Surrogate-model predictions

We ran estimated r2SCAN+rVV10 on argon(111) on a tetragonal zirconia(101) substrate and found that its work of separation W_sep is 0.19 J m-2.
When Pnma IrSi(011) on P-3m1 Ge2As2Te5(0001) is calculated with estimated r2SCAN+rVV10 (remark: this method failed a lab check: work of separation), the work of separation W_sep is 0.87 J m-2.
When vanadium aluminum carbide (10-10) on a ScPt(110) substrate is calculated with estimated r2SCAN+rVV10, the work of separation W_sep is 2.18 J m-2.
When lithium bromide (100) on a BaB2Se6(001) substrate is calculated with estimated r2SCAN+rVV10, the work of separation W_sep is 0.22 J m-2.
We ran estimated r2SCAN+rVV10 on tantalum(110) deposited on Pd-ended delafossite-type PdCoO2(0001) (remark: this method has passed no lab check, and failed one on pairs that react) and found that its work of separation W_sep is 6.02 J m-2.
We ran estimated r2SCAN+rVV10 on neodymium oxysulfide (0001) on a Ca3BiN(110) substrate and found that its work of separation W_sep is 0.64 J m-2.
When AlB2-type yttrium disilicide (10-11) on a nickel antimonide (10-10) substrate is calculated with estimated r2SCAN+rVV10, the work of separation W_sep is 1.36 J m-2.
When hexagonal niobium nitride (10-10) on a Cs2Se3(010) substrate is calculated with estimated r2SCAN+rVV10 (remark: this method failed a lab check: work of separation), the work of separation W_sep is 0.48 J m-2.
We ran estimated r2SCAN+rVV10 on P4/mmm TaRu(110) on Fm-3m Ir(100) and found that its work of separation W_sep is 7.04 J m-2.
We ran estimated r2SCAN+rVV10 on tin(110) on a diniobium carbide (201) substrate and found that its work of separation W_sep is 2.88 J m-2.
We ran estimated r2SCAN+rVV10 on P42/mnm RuO2(110) on Immm Nb3B4(001) and found that its work of separation W_sep is 4.98 J m-2.
When nickel(110) on a SrAg5(11-21) substrate is calculated with estimated r2SCAN+rVV10, the work of separation W_sep is 2.53 J m-2.
When Pmmn Cu3Al(001) on Pmmn Ag3Sn(100) is calculated with estimated r2SCAN+rVV10, the work of separation W_sep is 2.23 J m-2.
We ran estimated r2SCAN+rVV10 on P4/mmm FePt(101) on P21/m V2O5(001) (remark: this method failed a lab check: work of separation) and found that its work of separation W_sep is 1.06 J m-2.
When rhodium monotelluride (10-10) on a tetrapalladium sulfide (100) substrate is calculated with estimated r2SCAN+rVV10, the work of separation W_sep is 2.03 J m-2.
We ran estimated r2SCAN+rVV10 on tungsten mononitride (10-10) on a Ru4Si3(001) substrate and found that its work of separation W_sep is 1.8 J m-2.
When InGaAs2(001) [zincblende (100)] on an indium phosphide (110) substrate is calculated with estimated r2SCAN+rVV10, the work of separation W_sep is 0.79 J m-2.
When molybdenum phosphide (10-10) on a bcc tungsten(100) substrate is calculated with estimated r2SCAN+rVV10, the work of separation W_sep is 5.64 J m-2.
We ran estimated r2SCAN+rVV10 on Pm-3m SrMg(111) on Fm-3m HfB12(111) and found that its work of separation W_sep is 3.02 J m-2.
We ran estimated r2SCAN+rVV10 on Pm-3m Ni3Ge(111) on P63/mmc Li3P(0001) (remark: this method failed a lab check: work of separation) and found that its work of separation W_sep is 1.26 J m-2.
We ran estimated r2SCAN+rVV10 on zirconium tritelluride (001) on a HfMo2(100) substrate and found that its work of separation W_sep is 2.71 J m-2.
When SrMg(100) on a lanthanum oxyfluoride (101) substrate is calculated with estimated r2SCAN+rVV10 (remark: this method failed a lab check: work of separation), the work of separation W_sep is 0.81 J m-2.
We ran estimated r2SCAN+rVV10 on tungsten mononitride (0001) on a Co2MnGe(110) substrate and found that its work of separation W_sep is 5.35 J m-2.
We ran estimated r2SCAN+rVV10 on titanium nitride (001) deposited on silicon carbide (10−10) (4H type) (remark: this method failed its lab check) and found that its work of separation W_sep is 2.23 J m-2.